# Properties predicted by machine learning for possibly hypothetical materials (not simulated directly)

According to ML-r2SCAN, the Mg_Si + Si_Mg antisite pair in MgSiO3 (#15) (charge: 0) has an energy to exchange two nearby atoms of 3.23 eV.
According to ML-r2SCAN, melt-quenched amorphous SiAlHfZrOxNy (Si:Al:Hf:Zr = 40:34:16:10, O:N = 94:6) (remark: a learned potential made the glass) has a static dielectric constant of 8.8.
At the ML-r2SCAN level, KS4N7 (Pnma) shows an electronic permittivity of 3.19.
According to ML-r2SCAN+rVV10, melt-quenched amorphous Ta0.53Nb0.26Ba0.21O2.185 (remark: a learned potential made the glass) has a formation energy of -3.09 eV/atom.
At the ML-r2SCAN with HSE06's shift level, amorphous B66Hf34 oxynitride with 46% N (remark: a learned potential made the glass; this method failed a lab check) shows a predicted Tauc gap of 4.05 eV.
At the ML-r2SCAN level, La3Rh2Ge4 (C2/m) shows a bulk modulus of 90 GPa.
At the ML-HSE06 level, V2Ca5Cu2O12 (#12) shows a predicted band gap of 3.30 eV.
At the ML-r2SCAN level, a-Au11Co87Fe2 (remark: a learned potential made the glass; the modulus is about 15% above a fully relaxed glass's) shows a Young's modulus of 137 GPa.
At the ML-r2SCAN+U level, RuCr2BaO6 (#63) (at 300 K) shows an isotopically pure lattice thermal conductivity of 11.1 W/(m K).
According to ML-r2SCAN+U+rVV10 and HSE06, CsHgVCl6 (C2) has an electronic permittivity of 2.95.
At the ML-r2SCAN+rVV10 level, In4As3PO16 (#156) shows a predicted band gap of 2.42 eV.
At the ML-r2SCAN level, Na3BO3 (#14) shows a formation energy of -2.12 eV per atom.
According to ML-r2SCAN, MoNi2O5 (#141) (at 300 K) has an isotopically pure lattice thermal conductivity of 4.6 W/(m K).
According to ML-HSE06, on the structure from r2SCAN, HfC2N4 (#70) has an electronic permittivity in HSE06 of 5.10.
At the ML-r2SCAN level, Y3Al7Ge5Au14 (#141) shows a formation energy of -0.51 eV per atom.
According to ML-r2SCAN+rVV10, bilayer La2GeI2 (group 166) (remark: this method failed a lab check) has a work of separation of 0.197 J/m².
At the ML-r2SCAN level, Zr6AlC4 (#63) shows a phonon-limited resistivity at 300 K of 42.0 μΩ cm.
According to ML-r2SCAN with HSE06's shift, amorphous As31Sb29Si40 (remark: a learned potential made the glass; this method failed a lab check) has a predicted Tauc gap of 0.66 eV.
At the ML-r2SCAN with HSE06's shift level, melt-quenched amorphous Si0.75Ge0.21B0.04O1.98 (remark: a learned potential made the glass; this method failed a lab check) shows a predicted Tauc gap of 6.19 eV.
According to ML-r2SCAN with HSE06 band edges, a film of CoIn3 on InAlP2(001) (remark: this method failed a lab check) has an electron barrier of 1.16 eV.
At the ML-r2SCAN level, the (01-15) surface of YZr4S8 (R-3m) shows a work function of 4.18 eV.
At the ML-r2SCAN level, Ni2BaSi (#215) shows a phonon-limited resistivity at 300 K of 22.5 μΩ cm.
At the ML-HSE06 + SOC level, the junction between Al0.9375Ga0.0625As0.3125P0.6875 and GaAs0.5625P0.3125Sb0.125, strained to GaAs (001) (remark: this method failed a lab check) shows an electron barrier from the first layer into the second of 0.34 eV.
At the ML-HSE06 level, C8H7NS (#4) shows an electronic permittivity of 3.13.
According to ML-r2SCAN+rVV10 with HSE06 band edges, monolayer PdS2 on MoSi2(110) (remark: this method failed a lab check) has an electron barrier of 0.67 eV.
At the ML-r2SCAN level, InNb6Si (#40) shows a predicted band gap of 0.00 eV.
At the ML-r2SCAN level, TlU5PuLi5Se4 (#139) shows a phonon-limited resistivity at 300 K of 74 μΩ cm.
At the ML-r2SCAN+rVV10 level, La2Gd2AlCuAu6 (Pm) shows a bulk modulus of 92 GPa.
According to ML-r2SCAN, a (111)-oriented Pa3AsN4 surface (#63) (from the bulk band edges) has an ionization energy of 4.32 eV.
According to ML-r2SCAN+rVV10, the tetragonal Zr3GeO8(101)/tetragonal CuAlS2(101) interface, fit 2 (remark: this method failed a lab check) has a work of separation of 1.52 J/m².
According to ML-r2SCAN+rVV10, KSiH (#11) (remark: without LO-TO splitting) has a highest zone-center phonon of 1930 cm⁻¹.
According to ML-r2SCAN+rVV10, Ga4CsAs2HSe2 (#12) has a formation energy of -0.59 eV per atom.